Estimated by a model fitted to DFT

[ML-estimated r2SCAN+rVV10] Pnma TiB(001) on P63/mmc Ru(10-10): W_sep = 5.35 J/m2
[ML-estimated r2SCAN+rVV10] R-3m PdCoO2(0001) on I41/amd ThCl4(100) (remark: this method failed a lab check: work of separation): W_sep = 0.71 J/m2
[ML-estimated r2SCAN+rVV10] Mo2N (001) (I41/amd) grown on LaTe (100) (Fm-3m): W_sep = 1.41 J/m2
[ML-estimated r2SCAN+rVV10] SnO2 (100) (P42/mnm) grown on AgScO2 (01-12) (R-3m): W_sep = 1.29 J/m2
[ML-estimated r2SCAN+rVV10] P63/mmc Tc(10-10) on Pnma NiSi(001): W_sep = 4.28 J/m2
[ML-estimated r2SCAN+rVV10] IrSi (011) (Pnma) grown on Cd (0001) (P63/mmc): W_sep = 1.71 J/m2
[ML-estimated r2SCAN+rVV10] VB (010) (Cmcm) grown on Ta2C (10-10) (P-3m1): W_sep = 5.93 J/m2
[ML-estimated r2SCAN+rVV10] Pm-3m ScPt(111) on Fm-3m Mg2Sn(111) (remark: this method failed a lab check: work of separation): W_sep = 2.24 J/m2
[ML-estimated r2SCAN+rVV10] CoSi2 (110) (Fm-3m) grown on NiB (111) (Cmcm): W_sep = 3.39 J/m2
[ML-estimated r2SCAN+rVV10] Fm-3m Rh(111) on P2/c YTaO4(010) (remark: this method failed a lab check: work of separation): W_sep = 1 J/m2
[ML-estimated r2SCAN+rVV10] WN (10-10) (P-6m2) grown on Ni3Si (110) (Pm-3m): W_sep = 3.16 J/m2
[ML-estimated r2SCAN+rVV10] TaSi2 (10-10) (P6422) grown on HfH2 (112) (I4/mmm): W_sep = 3.59 J/m2
[ML-estimated r2SCAN+rVV10] Ru5Si3 (100) (Pbam) grown on YP (100) (Fm-3m): W_sep = 2.51 J/m2
[ML-estimated r2SCAN+rVV10] Hf3AlN (001) (Cmcm) grown on MgB4 (001) (Pnma) (remark: this method failed a lab check: work of separation): W_sep = 3.88 J/m2
[ML-estimated r2SCAN+rVV10] CuRhO2 (01-12) (R-3m) grown on Zn2SnO4 (001) (Imma) [spinel (100)]: W_sep = 2.45 J/m2
[ML-estimated r2SCAN+rVV10] Cs (100) (Im-3m) grown on BiOBr (001) (P4/nmm) (remark: this method failed a lab check: work of separation): W_sep = 0.71 J/m2